| crystal | symmetry | functional | ε″ (interband, 0.75 eV) |
|---|---|---|---|
| NiPd3Zn2 | Cmmm | ML-r²SCAN | 50 |